Calculated results with some random noise added

GeO2 [P42/mnm], Ti migration by the vacancy mechanism, rutile, on Ge's site, paired with a vacancy of Ge, charge -4; approximate HSE06; migration barrier (along [0 0 1]) 3.25 eV
TiO2 [P42/mnm], C hopping via vacancies, rutile, on O's site, paired with a vacancy of O, charge 0; approximate HSE06 (remark: The test that the top is a first-order saddle didn't settle); hopping barrier for long-range diffusion (in all three dimensions) 1.25 eV
GaAs [F-43m], Al_Ga-V_Ga pair carrying total charge -3, zinc-blende; approximate HSE06; migration enthalpy (in all three dimensions) 2.07 eV
rock-salt ZrN, Ga_Zr with a neighbouring V_Zr; approximate r2SCAN (remark: The lowest form has the vacancy as far from the guest as the definition allows, so they may repel, and be kept together only by the definition); activation energy for migration (in all three dimensions) 2.96 eV